Estimated by a model fitted to DFT

| compound | symmetry | case | functional | remark | result |
|---|---|---|---|---|---|
| BN | P63/mmc | migration of interstitial Co, hexagonal, charge +1 | ML-r2SCAN | - | rate-limiting migration barrier 0.19 eV |
| bixbyite Y2O3 | - | Sb substituting for Y next to substitutional W on the Y site | surrogate HSE06 | - | association energy for Sb_Y(+2) + W_Y(+2) → Sb_Y–W_Y(+4) -0.57 eV |
| hexagonal La2O3 | - | Li at a La site next to substitutional Mg on the La sublattice | surrogate HSE06 | - | binding energy (positive if they attract) (between neutral defects) 0.79 eV |
| α-Al2O3 | R-3c | Mg on Al's site next to Se on O's site | ML-HSE06 | - | complex binding energy, Mg_Al(-1) + Se_O(+2) → Mg_Al–Se_O(+1) 1.35 eV |
| 4H-SiC | - | Bi on C's site next to N on C's site | ML-predicted HSE06 | - | binding energy in the neutral charge state 1.45 eV |
| diamond | - | complex of substitutional indium on the carbon sublattice and oxygen substituting for carbon | ML-estimated HSE06 | - | binding energy (positive if they attract) (between neutral defects) 5.68 eV |
| silicon | - | carbon interstitial paired with an iron interstitial | estimated HSE06 | - | binding energy of the pair in charge state +1 1.09 eV |
| sinoite (Si2N2O) | - | Sc occupying one Si site directly beside Zr at a site normally held by Si | ML-predicted HSE06 | shallow levels aren't counted | transition level below conduction band (0/-1) 5.41 eV |
| hafnon, HfSiO4 | - | extra, interstitial copper atom beside lutetium substituting for hafnium | ML-estimated HSE06 | - | binding energy (positive if they attract) (between neutral defects) 6.49 eV |
| BAs | - | 0 state of Hf(i), zinc-blende | ML-estimated HSE06 | - | migration barrier 2.53 eV |
| wurtzite ZnO | P63mc | nearest-neighbour configuration of a single Ta atom replacing Zn and an empty O lattice site | ML-estimated HSE06 | - | binding energy with pair and constituents neutral 0.17 eV |
| m-HfO2 | - | 1NN complex of an empty Hf lattice site with one Fe atom in place of a host Hf atom | ML-predicted HSE06 | - | equilibrium binding energy at the conduction band's bottom -1.44 eV |